Surrogate-model predictions

ML-r2SCAN+rVV10 predicts that LaH2(110) on Fe(111) has a work of separation of 2 J/m².
ML-r2SCAN+rVV10 gives Hf(10-11) on Ac(110) a work of separation of 2.2 J/m².